Predictions of a model fitted to DFT for known or invented materials

When the junction between β-Ga0.75Al1.25O3 and β-In0.5Al1.5O3, strained to β-Al1.25Ga0.75O3 (010) is calculated with an ML model of a dielectric-dependent hybrid + SOC (remark: this method failed a lab check), the CBM of the second layer relative to the first layer is -0.66 eV.
When the junction between YScO3 and PbTiO3, strained to SrHf0.25Ti0.75O3 (001) is calculated with an ML model of a dielectric-dependent hybrid + SOC (remark: this method failed a lab check), the CBM of the second layer relative to the first layer is -3.20 eV.
We ran an ML model of a dielectric-dependent hybrid + SOC on K0.5Ag0.5NbO3/La0.5Bi0.5In0.5Lu0.5O3 on KNbO3(001) (remark: this method failed a lab check) and found that its CBM of the second layer relative to the first layer is 1.95 eV.
When β-Al0.5In0.25Ga1.25O3/β-AlIn0.25Ga0.75O3 on β-Al0.5In0.5GaO3(010) is calculated with an ML model of a dielectric-dependent hybrid + SOC (remark: this method failed a lab check), the CBM of the second layer relative to the first layer is 0.36 eV.
When Ba0.5Pb0.5HfO3/Ba0.5Sr0.5HfO3 on BaSn0.5Ti0.5O3(001) is calculated with an ML model of a dielectric-dependent hybrid + SOC (remark: this method failed a lab check), the CBM of the second layer relative to the first layer is 0.94 eV.
We ran an ML model of a dielectric-dependent hybrid + SOC on SrSn0.75Ge0.25O3/PbHf0.5Ti0.5O3 on K0.5Ag0.5Ta0.75Sb0.25O3(001) (remark: this method failed a lab check) and found that its CBM of the second layer relative to the first layer is 0.67 eV.
When the junction between Bi0.5La0.5ScO3 and Na0.5K0.5SbO3, strained to PbZrO3 (001) is calculated with an ML model of a dielectric-dependent hybrid + SOC (remark: this method failed a lab check), the CBM of the second layer relative to the first layer is -3.09 eV.
We ran an ML model of a dielectric-dependent hybrid + SOC on β-Al0.75In0.25GaO3/β-Al1.25Ga0.75O3 on β-AlGaO3(001) (remark: this method failed a lab check) and found that its CBM of the second layer relative to the first layer is 0.79 eV.
When BaHf0.25Ti0.75O3/BiAlO3 on SrSn0.25Ti0.75O3(001) is calculated with an ML model of a dielectric-dependent hybrid + SOC (remark: this method failed a lab check), the CBM of the second layer relative to the first layer is -0.10 eV.
When the junction between PbSn0.5Hf0.5O3 and SrTiO3, strained to KTaO3 (001) is calculated with an ML model of a dielectric-dependent hybrid + SOC (remark: this method failed a lab check), the CBM of the second layer relative to the first layer is -0.18 eV.
When the junction between β-Ga1.25Al0.75O3 and β-In0.5Al1.5O3, strained to β-Ga2O3 (−201) is calculated with an ML model of a dielectric-dependent hybrid + SOC (remark: this method failed a lab check), the CBM of the second layer relative to the first layer is 0.43 eV.
When the junction between CaTiO3 and YAlO3, strained to Ca0.5Pb0.5SnO3 (001) is calculated with an ML model of a dielectric-dependent hybrid + SOC (remark: this method failed a lab check), the CBM of the second layer relative to the first layer is 2.81 eV.
We ran an ML model of a dielectric-dependent hybrid + SOC on the junction between Sr0.5Ba0.5HfO3 and SrSnO3, strained to Y0.5Bi0.5Sc0.25Lu0.75O3 (001) (remark: this method failed a lab check) and found that its CBM of the second layer relative to the first layer is -2.01 eV.
We ran an ML model of a dielectric-dependent hybrid + SOC on the junction between Pb0.5Ca0.5HfO3 and KNb0.75Ta0.25O3, strained to BiSc0.75In0.25O3 (001) (remark: this method failed a lab check) and found that its CBM of the second layer relative to the first layer is -2.36 eV.
We ran an ML model of a dielectric-dependent hybrid + SOC on β-Al0.25Ga1.75O3/β-Al1.25In0.25Ga0.5O3 on β-Al0.5Ga1.5O3(001) (remark: this method failed a lab check) and found that its CBM of the second layer relative to the first layer is 0.45 eV.
When Sr0.5Pb0.5SnO3/BaSnO3 on KTaO3(001) is calculated with an ML model of a dielectric-dependent hybrid + SOC (remark: this method failed a lab check), the CBM of the second layer relative to the first layer is -0.88 eV.